an ML model of a dielectric-dependent hybrid with spin–orbit coupling predicts that the PbZrO3–Ag0.5K0.5NbO3 heterointerface, coherently strained to (001)-oriented GdScO3 (remark: this method failed a lab check) has an electron barrier from the first layer into the second of -1.16 eV.
ML-r²SCAN+rVV10 with HSE06 band edges predicts that a body-centered cubic W(110) contact to NbO2(100) (remark: this method failed a lab check) has an electron barrier of 0.46 eV.
ML-r2SCAN gives a neutral Y-site vacancy (V_Y) in trigonal B2 Cs3 O6 Y1 (P-3m1, trigonal) (Y-rich conditions) a formation energy of 13.71 eV.
ML-r2SCAN gives Sm2As4PtAu (Cmce) a formation energy of -0.97 eV per atom.
ML-r²SCAN with hybrid band edges predicts that the Al0.6Ta0.4O1.9/Ga2AsP insulator-semiconductor interface (remark: a learned potential made the glass; this method failed a lab check) has an electron barrier of 1.40 eV.
ML-r²SCAN+rVV10 gives Pb2ZrTiO6(100) [perovskite (110)] deposited on CdSnP2(100) (remark: this method failed a lab check) a work of separation of 0.91 J/m².
ML-r²SCAN with HSE06 band edges predicts that substitutional Ga on the In site (Ga_In) in orthorhombic Al1 In1 N2 (Pna21, orthorhombic) (remark: further charges may be stable) has a transition level above valence band (0/-1) of 3.51 eV.
ML-r2SCAN gives the (100) surface of Na3MgTaZnF12 (P-1) an ionization potential of 8.32 eV.
ML-r²SCAN+rVV10 predicts that trigonal La6 Ru1 Sb2 (P-31m, trigonal) has a predicted band gap of 0.00 eV.
an ML model of a dielectric-dependent hybrid with spin–orbit coupling gives the LaAlO3–CaSnO3 heterointerface, coherently strained to (001)-oriented LaAlO3 (remark: this method failed a lab check) a hole barrier from the first layer into the second of 0.62 eV.
ML-r²SCAN+rVV10 gives a two-layer KTi2O4(OH) slab (remark: this method failed a lab check) a work of separation of 0.440 J/m².
ML-r2SCAN gives Sc3Si7 (Cmmm) a predicted band gap of 0.00 eV.